Surrogate-model predictions

Cs(110) (Im-3m)/ScB<sub>12</sub>(110) (Fm-3m); surrogate r2SCAN+rVV10; separation work: 1.29 J m⁻²
WSi<sub>2</sub>(110) (I4/mmm)/La(0001) (P6<sub>3</sub>/mmc); surrogate r2SCAN+rVV10; separation work: 3.08 J m⁻²
CoGe<sub>2</sub>(111) (Cmce)/NbIr<sub>3</sub>(110) (Pm-3m); surrogate r2SCAN+rVV10; separation work: 3.95 J m⁻²
RuO<sub>2</sub>(110) (P4<sub>2</sub>/mnm)/ScNiBi(110) (F-43m); surrogate r2SCAN+rVV10 (remark: this method failed a lab check: work of separation); separation work: 2.61 J m⁻²
Rh(001) on top of Mo-terminated Mo<sub>2</sub>B(001); surrogate r2SCAN+rVV10 (remark: this method has passed no lab check, and failed one on pairs that react); ideal work of separation (W<sub>sep</sub>): 6.13 J m⁻²
SiSe<sub>2</sub>(010) (Ibam)/AlAs(110) (F-43m); surrogate r2SCAN+rVV10; separation work: 0.19 J m⁻²
Fm-3m Co2FeAl(100) on Im-3m Fe(110); surrogate r2SCAN+rVV10; separation work: 4.55 J m⁻²
I4/mcm Mo2B(001) on P63mc MoN(10-10); surrogate r2SCAN+rVV10; separation work: 5.05 J m⁻²
Ta(100) (Im-3m)/SrPd<sub>2</sub>(110) (Fd-3m); surrogate r2SCAN+rVV10; separation work: 3.56 J m⁻²
TaRu(110) (P4/mmm)/Sn(110) (I4<sub>1</sub>/amd); surrogate r2SCAN+rVV10; separation work: 2.99 J m⁻²
WC(10-10) (P-6m2)/TaO<sub>2</sub>(110) (P4<sub>2</sub>/mnm); surrogate r2SCAN+rVV10; separation work: 2.65 J m⁻²
P-6m2 NbN(10-11) on R-3m RbSmSe2(0001); surrogate r2SCAN+rVV10 (remark: this method failed a lab check: work of separation); separation work: 0.4 J m⁻²
ScNiBi(100) (F-43m)/LaAsTe(101) (Pnma); surrogate r2SCAN+rVV10; separation work: 1.22 J m⁻²
Ca<sub>2</sub>PI(10-14) (R-3m)/ThOTe(001) (P4/nmm); surrogate r2SCAN+rVV10; separation work: 0.31 J m⁻²
F-43m AlSb(110) on R-3m Sb2Te3(0001); surrogate r2SCAN+rVV10; separation work: 0.19 J m⁻²
P4/nmm PrOI(001) on P-4m2 AlInP2(112) [zincblende (110)]; surrogate r2SCAN+rVV10; separation work: 0.22 J m⁻²
YPt<sub>3</sub>(110) (Pm-3m)/SrHg(100) (Pm-3m); surrogate r2SCAN+rVV10; separation work: 3.39 J m⁻²
Fd-3m Bi2Ir2O7(111) on Pm-3n W(111); surrogate r2SCAN+rVV10; separation work: 4.67 J m⁻²
TiAlN<sub>2</sub>(110) (P4/mmm) [rock salt (100)]/GeTe(11-20) (R3m); surrogate r2SCAN+rVV10 (remark: this method failed a lab check: work of separation); separation work: 0.85 J m⁻²
Ti<sub>2</sub>O(0001) (P-3m1)/Cs<sub>2</sub>S<sub>3</sub>(110) (Cmc2<sub>1</sub>); surrogate r2SCAN+rVV10 (remark: this method failed a lab check: work of separation); separation work: 1.45 J m⁻²
Hf<sub>3</sub>Te<sub>2</sub>(001) (I4/mmm)/NaF(100) (Fm-3m); surrogate r2SCAN+rVV10 (remark: this method failed a lab check: work of separation); separation work: 0.22 J m⁻²
NbRu(101) (P4/mmm)/LiPd(10-10) (P-6m2); surrogate r2SCAN+rVV10; separation work: 3.79 J m⁻²
Be(0001) (P6<sub>3</sub>/mmc)/BaWO<sub>4</sub>(001) (I4<sub>1</sub>/a); surrogate r2SCAN+rVV10 (remark: this method failed a lab check: work of separation); separation work: 0.53 J m⁻²
Yb(100) (Fm-3m)/Cu<sub>2</sub>WS<sub>4</sub>(001) (I-42m); surrogate r2SCAN+rVV10 (remark: this method failed a lab check: work of separation); separation work: 1.56 J m⁻²
CoGe<sub>2</sub>(110) (Cmce)/PtGe<sub>2</sub>(010) (Pnnm); surrogate r2SCAN+rVV10; separation work: 2.38 J m⁻²
SrHCl(001) (P4/nmm)/AgInTe<sub>2</sub>(001) (I-42d); surrogate r2SCAN+rVV10; separation work: 0.17 J m⁻²
CrSb(10-10) (P6<sub>3</sub>/mmc)/Ga<sub>2</sub>Te<sub>5</sub>(101) (I4/m); surrogate r2SCAN+rVV10 (remark: this method failed a lab check: work of separation); separation work: 0.85 J m⁻²
LaPb<sub>3</sub>(100) (Pm-3m)/Nb<sub>5</sub>Si<sub>3</sub>(110) (I4/mcm); surrogate r2SCAN+rVV10; separation work: 2.62 J m⁻²
CaSnO<sub>3</sub>(100) (Pnma)/LiZnP(110) (F-43m); surrogate r2SCAN+rVV10; separation work: 1.52 J m⁻²
K<sub>3</sub>P(10-10) (P6<sub>3</sub>/mmc)/WSe<sub>2</sub>(0001) (P6<sub>3</sub>/mmc); surrogate r2SCAN+rVV10; separation work: 0.35 J m⁻²
TaAs(103) (I4<sub>1</sub>md)/MnAs(10-10) (P6<sub>3</sub>/mmc); surrogate r2SCAN+rVV10; separation work: 1.28 J m⁻²
Mg(0001) on top of HfGeO<sub>4</sub>(001); surrogate r2SCAN+rVV10 (remark: this method failed a lab check: a work of adhesion's change between two substrates); ideal work of separation (W<sub>sep</sub>): 1.34 J m⁻²